Surrogate-model predictions

A complex of Be on the Hf site and substitutional Zr on the Hf sublattice in monoclinic HfO2 was studied in ML-estimated HSE06 (remark: shallow levels aren't counted), where its E(0/-2) − E_VBM equals 1.4 eV.
Be at a Si site paired with a Zn atom occupying a Hf site in hafnon (HfSiO4) was studied in estimated HSE06 (remark: shallow levels aren't counted), where its distance of the 0/-1 level below the conduction band equals 6.16 eV.
Within surrogate HSE06, F_i carrying total charge +1 in Ge in Fd-3m (diamond-cubic) is found to have a hopping barrier for long-range diffusion of 1.59 eV.
A vacancy of Si next to interstitial Cu in 4H-SiC was studied in estimated HSE06 (remark: shallow levels aren't counted), where its ε(-1/-2) − E_V equals 2.15 eV.